These notes report only estimates from a machine-learned model of what the named methods would give, not calculations or measurements. Some random noise has been added.

We consider Si with substitutional Y on the Si site sitting right next to the Mn_Si substitutional defect, for which the ML-estimated HSE06 neutral-state binding energy is about 2.23 eV.
Our ML-estimated HSE06 estimate of the total complex binding energy (summed formation energies of the neutral constituents minus that of the neutral cluster) for a vacancy decorated with one Sb and three Sn on adjacent substitutional sites in germanium is 3.4 eV.
Evaluating the pairing energy (isolated neutral defects minus neutral pair, positive if bound) for the first-neighbour pair formed by the Ti interstitial and an extra Nb atom between lattice sites in germanium with ML-estimated HSE06 gives about 1.4 eV.
Method: ML-estimated HSE06; property: pair dissociation energy (energy needed to split the neutral pair into isolated neutral defects); structure: the S_i defect and the As-on-Ge substitution on neighbouring sites in SiGe, ordered as zinc blende (the real alloy is random); value: about 0.7 eV.
The ML-estimated HSE06 functional places the pair binding energy for an interstitial Nb atom and substitutional Ag in adjacent positions in the germanium lattice (remark: all defects neutral) at 1.8 eV.
For Ag at an interstitial site held at a dopant-vacancy complex of composition Bi3V in Ge, the interstitial binding energy (relative to the existing neutral cluster and a distant neutral interstitial, positive if bound) at the ML-estimated HSE06 level of theory is 1.3 eV.
Density functional theory with ML-estimated HSE06 puts the pairwise binding energy for the nearest-neighbour configuration of Re on a host lattice site and the F interstitial in silicon (remark: all defects neutral) at 0.7 eV.
ML-estimated HSE06 pairwise binding energy for Ga occupying one Ge site with Ga occupying one Ge site as its nearest neighbour in SiGe, ordered as zinc blende (the real alloy is random) (remark: all defects neutral): 0.6 eV.
For the 1NN complex of N at an interstitial site with the In_Ge substitutional defect in Ge, the ML-estimated HSE06 neutral binding energy (referenced to the two isolated neutral defects, positive if pairing is favoured) is 0.6 eV.
The value we adopt for the ML-estimated HSE06 binding energy (energy released when two neutral defects form a neutral pair) of Ca at a site normally held by Si in the first coordination shell of Ag occupying one Si site in SiGe, ordered as zinc blende (the real alloy is random) is 1.2 eV.
